Estimates, from a fitted model

ML-estimated band gap energy [eV]
Sn2V1.92P0.08O7: 1.9
NiBr1.8Cl0.2: 2.7
Sr3Se4: 1.9
K8Ce2Br18O53: 3.2
Ba0.2Sr0.8ZnSO: 3.6
Fe0.2Bi0.8CrO3: 1.7
Tl3TeH: 0.8
KReNi2P2O9: 2.8
Ba5Fe5ClO13: 1.9
Cd0.9Al0.1O: 2.7
Ag2SiHgS4: 2.2
Cs2ZrWO6: 3.6
BaSc0.6Y0.4CuSe3 (Cmcm, #63): 1.6
CsAg4TaO5: 2.2
Nb2Sb3C6O6F29: 4.6
Dy2Se3: 1.8